Machine-learning estimates, not calculations

aluminum nitride, complex of Fe at the Al position and As at the N position (FeAl–AsN) by ML-HSE06 hybrid DFT (remark: shallow levels aren't counted) -> (2+/+) CTL below the CBM 4.92 eV
zinc oxide, complex of Ni at an interstitial site and N at the O position (Ni_i–N_O) by ML-HSE06 hybrid DFT (remark: shallow levels aren't counted) -> (+/0) CTL below the CBM 0.88 eV
baddeleyite-type hafnium oxide, complex of Ti at the Hf position and Ni at the Hf position (TiHf–NiHf) by ML-estimated HSE06 hybrid DFT (remark: shallow levels aren't counted) -> (−/2−) CTL below the CBM 4 eV
monoclinic ordered Hf0.5Zr0.5O2 [Pc, #7], complex of Li at an interstitial site and Al at the Zr position (Li_i–Al_Zr), ordered mixed crystal by ML-estimated HSE06 hybrid DFT (remark: shallow levels aren't counted) -> (+/0) CTL below the CBM 4.87 eV